# Machine-learning estimates (not first-principles results)

1. amorphous Al₂O₃-Ta₂O₅-La₂O₃ (molar ratio 59:27:14): ML-r²SCAN+rVV10 (remark: a learned potential made the glass) Young's modulus 117 GPa
2. amorphous Si46B31Ba23 oxide: ML-r²SCAN+rVV10 (remark: a learned potential made the glass) Young's modulus 46.2 GPa